Estimates, from a fitted model

# ML-estimated thermal conductivity [W/(m K)]; ML-estimated atomic volume Ω [Å³]; ML-estimated Hill shear modulus [GPa]; ML-estimated Young's modulus [gigapascals]; ML-estimated hardness H [GPa]
TlCr2O4 is 4.0 12.17 45.3 118 8.2
CuSnCoS₄ (copper tin cobalt sulfide) is 2.0 18.33 34.1 88 3.60
Ca₂NiS₂Cl₂O₆ is 2.1 16.00 22.7 58 2.92
Co4Ag4P2O13 is 1.8 11.66 33.0 88 5.6
RbScHgTe3 is 0.60 33.5 12.6 32.1 1.12
CdTe3P (R-3) is 1.0 30.1 14.0 35.5 1.36
Tl₃SbTe₃ is 0.34 33.4 6.6 18.0 0.67
Cu₂GeTeSe₄ is 1.6 23.4 21.3 55 2.34